Machine-learning estimates, not calculations

β-Ga2O3, single K interstitial and the B-on-Ga substitution on neighbouring sites; ML-predicted HSE06; association energy for B_Ga(0) + K_i(+1) → B_Ga–K_i(+1): 0.46 eV
BAs (space group F-43m), migration of interstitial Ti, zinc-blende, charge +3; estimated r2SCAN; kinetic barrier to long-range diffusion: 2.6 eV
diamond (C), Ti at a site normally held by C with the V_C defect as its nearest neighbour; ML-estimated HSE06; binding energy (positive if they attract) (Ti_C(0) + v_C(-2) → Ti_C–v_C(-2)): 9.08 eV
wurtzite BeO, Lu_Be-Na_Be pair; estimated HSE06; binding energy with the Fermi level at mid-gap: 0.79 eV
bixbyite In2O3, Al atom at an interstitial site in the +1 charge state; ML-estimated r2SCAN; migration energy: 1.43 eV
diamond-cubic Ge (space group Fd-3m), Cl atom occupying a Ge site paired with a Te_Ge substitution; ML-estimated HSE06; binding energy with pair and constituents neutral: 1.99 eV
diamond cubic Si (space group Fd-3m), nearest-neighbor pair of interstitial Mn and a Cr_i interstitial; ML-predicted HSE06 (remark: shallow levels aren't counted); +2/+1 thermodynamic level (from VBM): 0.37 eV
wurtzite AlN, Sb on interstitial sites carrying total charge +1; ML-predicted r2SCAN; energy barrier for diffusion (excluding formation): 1.65 eV
4H-SiC (space group P63mc), vacant C site as a nearest neighbour of one Fe atom in an interstitial position; ML-estimated HSE06 (remark: shallow levels aren't counted); transition level above valence band (+2/+1): 0.94 eV
zircon, ZrSiO4, I on O's site next to interstitial F; ML-HSE06; binding energy associated with I_O(+1) + F_i(-1) → I_O–F_i(0): 1.13 eV
bulk hexagonal BN, Ti on B's site next to interstitial Cl; ML-estimated HSE06; energy gain upon Ti_B(0) + Cl_i(-1) → Ti_B–Cl_i(-1): 1.63 eV
α-quartz SiO<sub>2</sub>, vanadium interstitial adjacent to a F-for-O substitution; surrogate DFT-HSE06; binding energy (positive if they attract) (between neutral defects): 3.01 eV